trigonal Hf2N2Te (P-3m1), (20-21) surface by ML-r2SCAN => WF 4.48 eV
V6Rh5Ir (I4mm), (100) surface by ML-r2SCAN => WF 4.29 eV